Crystal & Space group & System & Method & Remark & Result \\
\hline
amorphous B47Sb46Sc7 oxide & - & - & ML-r2SCAN+rVV10 & a learned potential made the glass & density (d) 4.18 g cm⁻³ \\
interface of Al0.0625Ga0.9375As0.4375P0.5625 with aluminum phosphide, pseudomorphic on In0.175Ga0.825As(001) & - & - & ML-HSE06 + spin-orbit coupling & this method failed a lab check & valence band offset (Al0.0625Ga0.9375As0.4375P0.5625 relative to AlP) 0.69 eV \\
interface of Ge0.90625Si0.09375 with gallium arsenide, pseudomorphic on Ge(110) & - & - & ML-HSE06 + spin-orbit coupling & this method failed a lab check & conduction band offset (GaAs relative to Si0.09375Ge0.90625) 0.02 eV \\
La3TiHg6Pt4Rh4 & C2/m, #12 & - & ML-r2SCAN & - & ΔH_f -0.61 eV atom⁻¹ \\
interface of Sr0.5Ba0.5ZrO3 with Ba0.5Pb0.5Hf0.75Ti0.25O3, pseudomorphic on AgSbO3(001) & - & - & an ML model of a dielectric-dependent hybrid + spin-orbit coupling & this method failed a lab check & conduction band offset (Ba0.5Pb0.5Hf0.75Ti0.25O3 relative to Ba0.5Sr0.5ZrO3) -0.83 eV \\
ZnFe8In4V2O24 & C2 & - & ML-r2SCAN+U & - & bulk elastic modulus 156 GPa \\
CsGaP3 & Pa-3, #205 & - & ML-HSE06 & - & estimated bandgap energy 1.02 eV \\
Ga2AlN3 (100) surface & Cmc21, #36 & - & ML-r2SCAN & - & VBM depth below vacuum 6.13 eV \\
YIn2Mg2 & C2/m & - & ML-r2SCAN & - & bulk elastic modulus 53 GPa \\
Y5Sb4Sr (010) surface & Immm, #71 & - & ML-r2SCAN & - & r²SCAN ΔE_ads(C) 2.59 eV \\
KZnAlS3 (111) surface & C2/c, #15 & from the bulk band edges & ML-r2SCAN+rVV10 & - & VBM depth below vacuum 5.54 eV \\
Al2Cd3InSb3Se3 & P-1, #2 & tin-on-indium substitution & ML-r2SCAN+rVV10 with HSE06 band edges & further charges may be stable & trap level E_t − E_v (+/0) 0.97 eV \\